Estimated by a model fitted to DFT

With ML-estimated r2SCAN+rVV10, we obtain for the Ag (111)/scheelite-type CaWO4 (112) interface (remark: this method failed a lab check: a work of adhesion's change between two substrates) an interfacial cleavage energy of 0.58 J/m2. Calculations on Ibam V6Si5(011) on Aem2 Ta3S2(010) with ML-estimated r2SCAN+rVV10 yield a work of separation (WoS) of 1.35 J/m2. With ML-estimated r2SCAN+rVV10, we obtain for AgCl (110) (Fm-3m) grown on LaSeF (10-10) (P6_3/mmc) a work of separation (WoS) of 0.69 J/m2. With ML-estimated r2SCAN+rVV10, we obtain for P63/mmc La(0001) on Pm-3m Ba3SnO(111) a work of separation (WoS) of 1.62 J/m2. With ML-estimated r2SCAN+rVV10, we obtain for ZrGe (001) (Pnma) grown on Ta5B6 (010) (Cmmm) a work of separation (WoS) of 3.12 J/m2. With ML-estimated r2SCAN+rVV10, we obtain for Nb5Te4 (110) (I4/m) grown on TbZn (100) (Pm-3m) a work of separation (WoS) of 1.91 J/m2. With ML-estimated r2SCAN+rVV10, we obtain for YMg (100) (Pm-3m) grown on Ca4Al6O13 (100) (I-43m) (remark: this method failed a lab check: work of separation) a work of separation (WoS) of 1.61 J/m2. With ML-estimated r2SCAN+rVV10, we obtain for ScB2 (10-11) (P6/mmm) grown on La2BiO2 (103) (I4/mmm) a work of separation (WoS) of 1.82 J/m2. With ML-estimated r2SCAN+rVV10, we obtain for P63/mmc CuS(0001) on R-3m CsICl2(01-12) (remark: this method failed a lab check: work of separation) a work of separation (WoS) of 0.46 J/m2. Calculations on Co (111) (Fm-3m) grown on InP (100) (F-43m) with ML-estimated r2SCAN+rVV10 (remark: this method failed a lab check: work of separation) yield a work of separation (WoS) of 2.47 J/m2. Calculations on the Mo (110)/Mo-terminated rhombohedral MoB2-type MoB2 (0001) interface with ML-estimated r2SCAN+rVV10 (remark: this method has passed no lab check, and failed one on pairs that react) yield an interfacial cleavage energy of 5.29 J/m2. Calculations on Pm-3m RuAl(100) on F-43m AlSb(111)A with ML-estimated r2SCAN+rVV10 (remark: this method failed a lab check: work of separation) yield a work of separation (WoS) of 4.37 J/m2.